A fitted model's guesses for materials that may not exist (not simulated directly)

compound & symmetry & method & elastic constant (C12) [GPa] \\
\hline
triclinic (N2H6OSe)(NH2Cl2) & P-1 & ML-r2SCAN+rVV10 & 16 \\
monoclinic Ag2Ga5Al5 & C2/m & ML-r2SCAN & 60 \\
trigonal TiTa3Ge2C2 & P3m1 & ML-r2SCAN & 154 \\
monoclinic Sr3Sc12Co3Bi4Pd10 & C2/m & ML-r2SCAN & 54 \\
tetragonal Nb2Ru3Sn & P4/mmm & ML-r2SCAN & 180 \\
tetragonal Ge4BTe2 & I4/m & ML-r2SCAN & 26 \\
monoclinic Ba2PtAu2 & C2/m & ML-r2SCAN & 37 \\
orthorhombic TiCuGaGe & Pmmm & ML-r2SCAN & 95 \\
hexagonal BaNi2Al9 & P6/mmm & ML-r2SCAN & 60 \\
monoclinic Cu8Fe2O5(NO4)4 & C2 & ML-r2SCAN+U and HSE06 & 52 \\
rhombohedral MoAl & R3 & ML-r2SCAN & 135 \\
monoclinic Sr4Zn10Ga3CuNi6 & C2/m & ML-r2SCAN & 49 \\
orthorhombic Zr2Ti9In5Pt12Rh2 & Pmmm & ML-r2SCAN & 142 \\
LaMnF6 & P4/nmm & ML-r2SCAN+U & 42 \\
monoclinic ZrFeNi5B4 & Pm & ML-r2SCAN & 174 \\
monoclinic C4H16Sn2N2S7Sb2 & C2/c & ML-r2SCAN+rVV10 & 11 \\
orthorhombic Ba2SnAs2 & Cmc21 & ML-r2SCAN+rVV10 & 24 \\
cubic AlCoAu2 & Fm-3m & ML-r2SCAN & 143 \\
monoclinic tribarium tungstate & C2/m & ML-r2SCAN & 56 \\
Cs(HF)(H2NO4) & Pna21 & ML-r2SCAN & 12 \\
hexagonal LaBaP & P63/mmc & ML-r2SCAN & 28 \\
orthorhombic La3Ir3Ge7 & Amm2 & ML-r2SCAN & 76 \\
triclinic Cs4ZrCrAs2Se4S8 & P-1 & ML-r2SCAN+rVV10 & 11 \\
rhombohedral Ag3MnAc3Se8 & R-3m & ML-r2SCAN & 42 \\